## Ga2Mg4Sr (P42/mnm, No. 136)
ML-DFT-r2SCAN results
ρλ product along the best axis: 16 ×10⁻¹⁶ Ω m²

## IrY2Co2 (C2/m, No. 12)
ML-DFT-r2SCAN results
ρλ product along the best axis: 23 ×10⁻¹⁶ Ω m²

## LaRh2ZnAl (P4/nmm)
ML-DFT-r2SCAN results
ρλ product along the best axis: 19 ×10⁻¹⁶ Ω m²

## ZnBa3 (Cmcm, No. 63)
ML-DFT-r2SCAN results
ρλ product along the best axis: 36 ×10⁻¹⁶ Ω m²

## ZrVCP (P63mc)
ML-DFT-r2SCAN results
ρλ product along the best axis: 31 ×10⁻¹⁶ Ω m²

## MoNi4Fe2Zn3Tl2 (P6/m, No. 175)
ML-DFT-r2SCAN results
ρλ product along the best axis: 17 ×10⁻¹⁶ Ω m²

## Ta2GeAu2 (R-3m, No. 166)
ML-DFT-r2SCAN results
ρλ product along the best axis: 16 ×10⁻¹⁶ Ω m²

## BiSbAs (C2/m, No. 12)
ML-r2SCAN+rVV10 results
ρλ product along the best axis: 68 ×10⁻¹⁶ Ω m²

## Ni2Ir3 (P63/mmc)
ML-DFT-r2SCAN results
ρλ product along the best axis: 5.8 ×10⁻¹⁶ Ω m²

## Ca2Al3Zn2Ge3Ir8 (Pbam, No. 55)
ML-DFT-r2SCAN results
ρλ product along the best axis: 13 ×10⁻¹⁶ Ω m²

## Si2Pd3Zn (Cmmm)
ML-DFT-r2SCAN results
ρλ product along the best axis: 10 ×10⁻¹⁶ Ω m²

## Al3CrZr3Sb2 (P-62m, No. 189)
ML-DFT-r2SCAN results
ρλ product along the best axis: 26 ×10⁻¹⁶ Ω m²

## SrRh3BIn (Cmcm, No. 63)
ML-DFT-r2SCAN results
ρλ product along the best axis: 19 ×10⁻¹⁶ Ω m²

## Mg4YCa2Ge4 (Immm, No. 71)
ML-DFT-r2SCAN results
ρλ product along the best axis: 29 ×10⁻¹⁶ Ω m²

## Au2Ge2Hg (I4/mmm, No. 139)
ML-DFT-r2SCAN results
ρλ product along the best axis: 11 ×10⁻¹⁶ Ω m²

## La2Mg6Sn3 (P-62m)
ML-DFT-r2SCAN results
ρλ product along the best axis: 64 ×10⁻¹⁶ Ω m²

## ZnNi2 (Pmmn, No. 59)
ML-DFT-r2SCAN results
ρλ product along the best axis: 9 ×10⁻¹⁶ Ω m²

## IrGaIn3V3Ba12 (P4/mmm, No. 123)
ML-DFT-r2SCAN results
ρλ product along the best axis: 55 ×10⁻¹⁶ Ω m²

## CoFeGaZrN2 (Imm2, No. 44)
ML-DFT-r2SCAN results
ρλ product along the best axis: 20 ×10⁻¹⁶ Ω m²

## HfRh2Si2 (I4/mmm)
ML-DFT-r2SCAN results
ρλ product along the best axis: 9 ×10⁻¹⁶ Ω m²

## CrSr3Sb2O9 (P-3m1, No. 164)
ML-r2SCAN+U results
ρλ product along the best axis: 46 ×10⁻¹⁶ Ω m²

## Pt3GaZn2Sr6 (P4/mmm, No. 123)
ML-r2SCAN+rVV10 results
ρλ product along the best axis: 17 ×10⁻¹⁶ Ω m²

## Al5Mn (Amm2, No. 38)
ML-DFT-r2SCAN results
ρλ product along the best axis: 17 ×10⁻¹⁶ Ω m²

## InRh2Ta2 (Cmcm, No. 63)
ML-DFT-r2SCAN results
ρλ product along the best axis: 11 ×10⁻¹⁶ Ω m²